Approximate values from a learned model for materials that may not exist.

Calculations on Sr2TiNi8Mo [C2/m] with ML-r²SCAN yield an interband ε2 (3 eV) of 13.9.
With ML-r²SCAN, we obtain for YRuAl<sub>11</sub> [C2/m, no. 12] an interband ε2 (3 eV) of 19.1.
With ML-r²SCAN, we obtain for Ba<sub>2</sub>Au<sub>2</sub>In [P4/mbm, no. 127] an interband ε2 (3 eV) of 7.42.
Calculations on Zr<sub>9</sub>Ta<sub>4</sub>Pt [P6<sub>3</sub>/mmc, no. 194] with ML-r²SCAN yield an interband ε2 (3 eV) of 15.4.